amorphous Mo70B16Si14 oxide by ML-r²SCAN (remark: a learned potential made the glass) → static relative permittivity 10
amorphous Si–Sr–Mg–O (22.5 at.% Si, 14.3 at.% Sr, 1.9 at.% Mg and 61.2 at.% O) by ML-r²SCAN (remark: a learned potential made the glass) → static relative permittivity 8
amorphous SiSbSe (atomic ratio Si:Sb:Se = 21:54:25) by ML-r²SCAN (remark: a learned potential made the glass) → static relative permittivity 24
amorphous Si–B–Al–O (21.7 at.% Si, 7.5 at.% B, 6.4 at.% Al and 64.3 at.% O) by ML-r²SCAN (remark: a learned potential made the glass) → static relative permittivity 4.1
amorphous Zr–Si–Nb–O–N (15.9 at.% Zr, 12.2 at.% Si, 8.9 at.% Nb, 31.5 at.% O and 31.5 at.% N) by ML-r²SCAN (remark: a learned potential made the glass) → static relative permittivity 21
amorphous Si–W–O (25.4 at.% Si, 6 at.% W and 68.7 at.% O) by ML-r²SCAN (remark: a learned potential made the glass) → static relative permittivity 4.7
amorphous Hf–La–O–N (24.1 at.% Hf, 16.1 at.% La, 34.7 at.% O and 25.1 at.% N) by ML-r²SCAN (remark: a learned potential made the glass) → static relative permittivity 25
amorphous CuN (atomic ratio Cu:N = 89:11, 2.099 g/cc) by ML-r²SCAN (remark: a learned potential made the glass) → static relative permittivity 16
amorphous Si–Hf–Al–O–N (26 at.% Si, 9.6 at.% Hf, 2.7 at.% Al, 35.2 at.% O and 26.6 at.% N) by ML-r²SCAN (remark: a learned potential made the glass) → static relative permittivity 9
amorphous Si9Ge44S47 by ML-r²SCAN (remark: a learned potential made the glass) → static relative permittivity 15
amorphous GaSbTeSe (atomic ratio Ga:Sb:Te:Se = 14:41:36:9) by ML-r²SCAN (remark: a learned potential made the glass) → static relative permittivity 34
amorphous Ta–Hf–Si–O (20.1 at.% Ta, 8.1 at.% Hf, 1.8 at.% Si and 70 at.% O) by ML-r²SCAN (remark: a learned potential made the glass) → static relative permittivity 17